ML estimates for materials that may not exist (not calculations).

crystal & symmetry & system & theory & remark & result \\
\hline
monoclinic Cu$_2$RuO$_5$ & P2$_1$/c & - & ML-DFT (r2SCAN) & - & predicted energy band gap 0.00 eV \\
hexagonal BaTiSi$_3$O$_9$(0001) with an orthorhombic LaScO$_3$(001) overlayer & - & - & ML-r²SCAN+rVV10 & this method failed a lab check & work of separation W$_{sep}$ 2.18 J/m^2 \\
tetragonal HfTiFe$_2$Cu$_2$Ag$_2$Se$_8$ (211) surface & I-42m & from the bulk band edges & ML-DFT (r2SCAN) & - & IP 5.56 eV \\
InSnTaS5 & P-1 & (102) surface, from the bulk band edges & ML-hybrid DFT (HSE06) & - & IP 5.85 eV \\
orthorhombic RuSc$_{38}$O$_{39}$ (011) surface & Pmmm & - & ML-DFT (r2SCAN) & - & r2SCAN-calculated adsorption energy E$_{ads}$ for CO -2.57 eV \\
cobalt-molybdenum-zirconium-lanthanum glass (40 at.% Co, 37 at.% Mo, 16 at.% Zr and 7 at.% La) & - & - & ML-DFT (r2SCAN) & a learned potential made the glass & mass per unit volume 8.57 g cm⁻³ \\
triclinic Sn$_4$GeSiSe$_3$S$_5$ & P1 & - & ML-hybrid DFT (HSE06) & - & predicted energy band gap 2.06 eV \\
orthorhombic Ca$_3$InSb$_3$ (110) surface & Cmce & from the bulk band edges & ML-r²SCAN+rVV10 & - & IP 3.89 eV \\
Hf(0001)/antifluorite-structured Na$_2$O(110) interface & - & - & ML-r²SCAN+rVV10 & this method failed a lab check & work of separation W$_{sep}$ 1.97 J/m^2 \\
film of tetragonal Pb$_2$ZrTiO$_6$(100) [perovskite (110)] on cubic PbSe(110), coincidence cell 3 & - & - & ML-r²SCAN+rVV10 with HSE06 band edges & - & ΔE$_v$ (Pb$_2$ZrTiO$_6$ relative to PbSe) -2.05 eV \\
amorphous Si49Zn37Dy14 oxide & - & - & ML-hybrid DFT (HSE06) & a learned potential made the glass & predicted bandgap with tail states 5.00 eV \\
orthorhombic La$_2$SiO$_4$S & Pbcm & - & ML-DFT (r2SCAN) & - & elastic shear modulus 52 GPa \\
Rh$_3$Ir electrode on a-HfO$_2$ & - & - & ML-DFT (r2SCAN) & a learned potential made the glass & work of separation with slabs frozen at the interface geometry 1.74 J/m^2 \\
tetragonal BaFeSi & P4/nmm & - & ML-DFT (r2SCAN) & - & elastic shear modulus 16.2 GPa \\
tetragonal CaMg$_3$Sc$_2$Zn$_3$O$_{10}$ (001) surface & I4/mmm & - & ML-DFT (r2SCAN) & - & E$_{surf}$ 0.97 J/m^2 \\
tetragonal BaMg$_6$Si$_2$As$_2$ & I4/mmm & silicon on the magnesium site (SiMg), defect formation energy minimized over growth conditions & ML-r²SCAN with HSE06 band edges & further charges may be stable & E$_{form}$ (E$_F$ at midgap) 1.41 eV \\